Surrogate-model predictions

Fm-3m PbF2(111) on I41/amd YVO4(100) / surrogate r2SCAN+rVV10 / work of interfacial separation 0.9 J m⁻²
rhombohedral NiS(11-20)/WC-type MoP(0001) interface / surrogate r2SCAN+rVV10 / work of interfacial separation 3.77 J m⁻²
Ce(001) on LaPO4(010) (monazite structure) / surrogate r2SCAN+rVV10 (remark: this method failed a lab check: a work of adhesion's change between two substrates) / work of separation (WoS) 0.88 J m⁻²
rhombohedral KLuS2(0001)/orthorhombic InPO4(010) interface / surrogate r2SCAN+rVV10 / work of interfacial separation 0.57 J m⁻²
tetragonal MoO2(100)/trigonal SnS2(0001) interface / surrogate r2SCAN+rVV10 (remark: this method failed a lab check: work of separation) / work of interfacial separation 0.16 J m⁻²
fcc Cu(111)/rhombohedral Ni3Se2(10-11) interface / surrogate r2SCAN+rVV10 / work of interfacial separation 1.79 J m⁻²
face-centered cubic Ni(111)/tetragonal BaNb4O6(001) interface / surrogate r2SCAN+rVV10 / work of interfacial separation 1.87 J m⁻²
tetragonal Fe2B(001)/hexagonal Ti(0001) interface / surrogate r2SCAN+rVV10 / work of interfacial separation 5.58 J m⁻²